Rough figures, taken from calculations and perturbed at random

With approximate HSE06, we obtain for the H_i-H_i pair in bixbyite Y2O3 a thermodynamic charge transition level (0/-2) from the valence band of 3.97 eV.
Calculations on fluorine at an oxygen site beside carbon on the oxygen site in Hf0.5Zr0.5O2 in hafnia's polar orthorhombic form, with Hf and Zr in alternate (001) planes with approximate HSE06 yield a position of the -1/-2 level above the VBM of 5.57 eV.
With approximate HSE06, we obtain for the N_O-Ta_Hf pair in polar orthorhombic HfO2 (Pca21) (remark: some electrons of N_O–Ta_Hf(-5) may be the host's own; N_O–Ta_Hf(-5) may not be converged; some electrons of N_O–Ta_Hf(-6) may be the host's own; N_O–Ta_Hf(-6) may not be converged) a transition level above valence band (-5/-6) of 6.22 eV.
Calculations on Zn at a site normally held by Al and a single La atom replacing Al side by side in alpha-Al2O3 with approximate HSE06 yield a ε(0/-1) above the valence band maximum of 2.23 eV.
Calculations on a single Sn atom replacing Ga in the first coordination shell of S on the O sublattice in β-Ga2O3 with approximate HSE06 yield a thermodynamic charge transition level (+3/+1) from the valence band of 1.31 eV.
With approximate HSE06, we obtain for O vacancy in zircon-type ZrSiO4 a transition level for +2/0 relative to the VBM of 3.28 eV.
Calculations on substitutional Cu on the Zn site as a nearest neighbour of a vacancy on the O sublattice in wurtzite ZnO with approximate HSE06 yield a +1/-1 ionization level above the VBM of 1.62 eV.
Calculations on a complex of Te in place of one As atom and a vacancy on the Al site in zinc-blende AlAs (F-43m) with approximate HSE06 yield a ε(0/-1) referenced to the valence band edge of 0.66 eV.
With approximate HSE06, we obtain for Al on Ge's site next to Si on Ge's site in quartz-type GeO2 an energy of the +1/0 transition above the valence band top of 0.55 eV.
With approximate HSE06, we obtain for N substituting for O adjacent to Ga occupying one Mg site in B1 MgO a thermodynamic charge transition level (0/-2) from the valence band of 6.68 eV.
With approximate HSE06, we obtain for Mg on the Ga site beside Li substituting for Ga in wurtzite GaN a location of ε(-1/-2) above the valence band edge of 1.22 eV.
With approximate HSE06, we obtain for lithium replacing a beryllium atom beside boron on the beryllium site in wurtzite BeO (remark: some electrons of B_Be–Li_Be(-4) may be the host's own; B_Be–Li_Be(-4) may not be converged) a -2/-4 thermodynamic level (from VBM) of 8.8 eV.
With approximate HSE06, we obtain for Si on N's site in beta-Si3N4 (P63/m) a transition level above valence band (+1/-1) of 3.28 eV.
Calculations on H at an interstitial site and a single Sr vacancy on neighbouring sites in antiferrodistortive SrTiO3 with approximate HSE06 (remark: sensitive to the host's soft mode; the perfect host can distort, which the reference lacks; the host may rearrange around v_Sr–H_i(+1)) yield a location of ε(+1/-1) above the valence band edge of 0.09 eV.
With approximate HSE06, we obtain for the Ga_In-Mo_In pair in bixbyite In2O3 (Ia-3) a transition level for +2/+1 relative to the VBM of 2.57 eV.
With approximate HSE06, we obtain for Cl on C's site next to a vacancy of C in 4H-SiC (remark: Cl_C–v_C(+5) may not be converged; Cl_C–v_C(+4) may not be converged) a transition level above valence band (+5/+4) of -0.52 eV.